Task: estimate the ML-r2SCAN+U result for ZnCrF5 (C2/c) (300 K).
Answer: lattice thermal conductivity (c) 2.68 W/(m K)

Q: What does ML-DFT (r2SCAN) give for ordered Sr0.25Ba0.75GeO3 (Pm) (300 K)?
A: The lattice thermal conductivity (c) is 1.42 W/(m K).

Task: estimate the ML-DFT (r2SCAN) result for Tl2Te3O7 (P-1) (300 K).
Answer: lattice thermal conductivity (c) 0.59 W/(m K)

Task: estimate the ML-r2SCAN+rVV10 result for Ca3Hg2Se5 (I-4m2) (at 300 K).
Answer: lattice thermal conductivity (c) 0.50 W/(m K)

Task: estimate the ML-DFT (r2SCAN) result for Eu2SiO3Br2 (I4/m) (at 300 K).
Answer: lattice thermal conductivity (c) 0.67 W/(m K)

Q: What does ML-DFT (r2SCAN) give for Ca2PtTiO6 (P21/c) (at 300 K)?
A: The lattice thermal conductivity (c) is 6.8 W/(m K).

Q: What does ML-r2SCAN+rVV10 give for NaMgBr3 (Immm) (300 K)?
A: The lattice thermal conductivity (c) is 0.91 W/(m K).

Task: estimate the ML-r2SCAN+rVV10 result for Pd3Se2S8 (P-3m1) (300 K).
Answer: lattice thermal conductivity (c) 2.07 W/(m K)